monolayer BiOI on In(101) was studied in ML-r2SCAN+rVV10 with HSE06 band edges (remark: this method failed a lab check), where its electron barrier equals -0.44 eV.

Within ML-HSE06 with spin–orbit coupling, the Al$_{0.25}$In$_{0.75}$As/Hg$_{0.4375}$Mg$_{0.5625}$S$_{0.8125}$Se$_{0.1875}$ heterojunction (substrate: Hg$_{0.3125}$Cd$_{0.6875}$S(001)) (remark: this method failed a lab check) is found to have a hole barrier from the first layer into the second of 1.23 eV.

Within ML-r2SCAN, quasi-harmonic to first order, MnTi$_7$C$_8$ (No. 25) is found to have a mean linear thermal expansion at 300 K by r2SCAN of 6.2 10⁻⁶/K.

Within ML-r2SCAN+rVV10, a R-3m RbDyO$_2$(0001)/F-43m SiC(110) stack (remark: this method failed a lab check) is found to have a work of separation of 0.46 J/m².